ML estimates for real and hypothetical materials (not simulated directly)

ML-r²SCAN run on TbY4RuS4 in Cmmm finished: R at λ = 450 nm = 33.9 %